Approximate values from a learned model for known or invented materials

## hexagonal NdGa2(10-11)/orthorhombic InSbS3(001) interface
ML-r2SCAN+rVV10 results
remark: this method failed a lab check
W_sep: 1.05 J/m²

## orthorhombic Zn2SnO4(100) [spinel (110)]/tetragonal ZnSiAs2(110) interface
ML-r2SCAN+rVV10 results
remark: this method failed a lab check
W_sep: 1.49 J/m²

## rhombohedral MgB9N(0001)/rhombohedral MgPSe3(0001) interface
ML-r2SCAN+rVV10 results
remark: this method failed a lab check
W_sep: 0.65 J/m²

## orthorhombic Ti6Ge5(010)/tetragonal Si3Ge(110) [diamond structure (100)] interface
ML-r2SCAN+rVV10 results
remark: this method failed a lab check
W_sep: 2.55 J/m²

## Fm-3m PbF2(110) on P4/mmm TiAl(101)
ML-r2SCAN+rVV10 results
remark: this method failed a lab check
W_sep: 2.00 J/m²

## cubic BN(110)/rhombohedral NaTmS2(10-14) interface
ML-r2SCAN+rVV10 results
remark: this method failed a lab check
W_sep: 0.51 J/m²

## bcc V(100)/tetragonal NdOBr(001) interface
ML-r2SCAN+rVV10 results
remark: this method failed a lab check
W_sep: 0.56 J/m²

## cubic YSe(100)/orthorhombic AlGaN2(100) [wurtzite (11-20)] interface
ML-r2SCAN+rVV10 results
remark: this method failed a lab check
W_sep: 1.57 J/m²

## orthorhombic antiperovskite Ba3GeO(010)/tetragonal CsN3(100) interface
ML-r2SCAN+rVV10 results
remark: this method failed a lab check
W_sep: 0.49 J/m²

## 413 MAX phase AlTi4N3(0001)/hexagonal BaNiO3(10-10) interface
ML-r2SCAN+rVV10 results
remark: this method failed a lab check
W_sep: 4.83 J/m²

## trigonal MgBe2N2(0001)/trigonal SiO2(01-11) interface
ML-r2SCAN+rVV10 results
remark: this method failed a lab check
W_sep: 1.63 J/m²

## monoclinic HfTe3(001)/pyrite-type RuTe2(100) interface
ML-r2SCAN+rVV10 results
remark: this method failed a lab check
W_sep: 0.47 J/m²